This document contains no calculations or measurements, only machine-learned estimates of what each named method would give. Some random noise has been added.

Density functional theory with ML-estimated r2SCAN+rVV10 puts the film-substrate work of separation (including relaxation, with the impurity remaining on the surface where it is more stable) for a layer of NiAl(110) on a substrate of Ni₂B(112) (CuAl2 type) with 1.1e15 atoms/cm² of C sandwiched between them (remark: this method has passed no lab check, and failed one on pairs that react) at 2.6 J m-2.
Modelling C at an interstitial site at the interface that Si(110) forms with FeCo₂Si (Heusler type) (remark: an idealized interface) with ML-estimated r²SCAN, one finds that the segregation energy (energy change on moving the dopant from inside the semiconductor to its most stable interface site) is about -2.3 eV.
System: the ScGa₂/SiGe(001) interface with interstitial Li (remark: an idealized interface); functional: ML-estimated r²SCAN; segregation energy per atom (most stable interface position minus a position inside the semiconductor): -0.8 eV.
Checked the ML-estimated HSE binding energy of the complex (energy cost of separating the pair) for neutral defects for the Zr-Fe pair (Zr$_{Si}$–Fe$_{Ge}$) in zinc-blende Si$_{0.5}$Ge$_{0.5}$ (ordered mixed crystal) and got 1.6 eV.
Turning to Pd on a lattice site next to Te on a lattice site in α-Ge, the ML-estimated HSE binding energy (positive if they attract) (between neutral defects) amounts to 1.99 eV.
System: Pd(001) on MoC(10-10) (tungsten carbide type) with a sheet density of 5.4e14 F atoms per cm² between them (remark: not checked against measurements); functional: ML-estimated r²SCAN; work of adhesion (energy per area to part the interface into relaxed surfaces, leaving the impurity where the energy is lower): 1.0 J m-2.
When Ba at a substitutional site neighboring an interstitial F atom in diamond-cubic germanium is treated with ML-estimated HSE, the E_bind for neutral pair from neutral constituents (positive = bound) is about 1.76 eV.
Next is Ru on Si's site next to interstitial Li in diamond cubic Si (Fd-3m), where ML-estimated HSE puts the association energy (neutral pair from neutral constituents, isolated defects minus complex) at 1.2 eV.
ML-estimated HSE predicts the binding energy (positive means attraction) for neutral defects for Mg on Si's site next to Pd on Si's site in zinc-blende SiGe (F-43m, an ordered alloy) to be 0.59 eV.
In the case of a single Cl interstitial sitting between the WB₂ film and the Si(111) surface (remark: an idealized interface), the dopant segregation energy (best interface site relative to the semiconductor interior, negative if the interface is preferred) from ML-estimated r²SCAN is -2.7 eV.
ML-estimated r²SCAN predicts the segregation energy (minimum dopant energy over interface sites minus its energy within the semiconductor) for Sn substituting for Si at the interface between LaB₆ and Si(001) (remark: an idealized interface) to be -0.5 eV.
The binding energy (positive if they attract) (between neutral defects) for the Cr-Ni pair (Cr_i–Ni_i) in zinc blende BAs, according to ML-estimated HSE, is about 1.17 eV.
Note on a single Ni interstitial at the interface that Si(001) forms with V₃Ge (remark: an idealized interface): solute segregation energy (energy with the dopant at its preferred interface site less that with it in the semiconductor) with ML-estimated r²SCAN is -1.4 eV.
The ML-estimated r²SCAN data give the relaxed interfacial work of separation for Ru(0001) in contact with ZrC(110) (rock salt type) across an interface containing 12.8 atoms/nm² of Zr (remark: not checked against measurements) as about 4.2 J m-2.
Evaluating the stepwise interstitial binding energy for the Cr interstitial bound to the vacancy-centred Sb2V cluster in Ge (remark: all defects neutral) with ML-estimated HSE gives 2.67 eV.
The binding energy (positive if they attract) (between neutral defects) that ML-estimated HSE assigns to a zirconium atom occupying a silicon lattice site next to a cadmium atom occupying a silicon lattice site in β-Si3N4 is 0.4 eV.
With ML-estimated HSE, the binding energy (positive means attraction) for neutral defects for a C–vacancy defect pair (C_Ca–V_F) in CaF₂ (Fm3̄m, no. 225) is about 0.7 eV.
